Estimates, from a fitted model

Columns: ML-estimated Debye temperature [K]; ML-estimated thermal conductivity λ [W m⁻¹ K⁻¹]; ML-estimated volume per atom [Å³]
MnCu9Pd2, 310, 72, 12.63
MoRhP [P-62m], 401, 8, 13.42
Ca2MgSb2, 263, 1.5, 29.7
PAg, 235, 1.4, 19.16
LaZr2P2, 346, 16, 21.5
Co(ZrPb)6, 233, 5.9, 22.5
Ge5Si0.27P0.73B2, 451, 11, 16.60
CaMnZn, 289, 10, 21.9
CdSc2Te4, 182, 1.4, 30.6
VNi2Pt, 397, 37, 12.36
ScP3S6, 247, 2.2, 22.6
Li2Eu2Te4Mo6O31, 318, 1.6, 13.98
Ga2CuNiS5, 305, 3.1, 18.78
Nb2Te, 279, 7.7, 20.4
Ba0.92Pd4Sb8.55Sn3.45, 220, 9, 24.8
Ti5Ga2F, 384, 5.5, 15.16
TaPdSb5, 236, 11, 23.6
MoNbVYZr, 243, 12, 20.0
Na2Fe2Sb2O, 241, 2.4, 19.91
Mg3Bi1.98Te0.02, 172, 1.2, 27.8
calcium diboride (CaB2), 796, 53, 12.72
PrSiEu2, 175, 1.8, 31.9
TaBe1.23Te2.7S0.3, 191, 2.1, 24.1
SrDy3Zn2Sb5, 220, 1.2, 27.4
La2Pt7, 236, 18, 18.36
Ta3Re, 297, 42, 17.03
CaIn2Au4, 164, 25, 20.1
Bi2Pd3.5Se1.4S0.6, 158, 8, 20.2
Sr3Ta2ZnO9, 364, 2.3, 12.89
Gd0.58Y0.42PtMg, 215, 15, 21.2
CaSi2(NO4)2, 447, 2.5, 13.20
Pd3Ru2Sn3, 232, 12, 16.65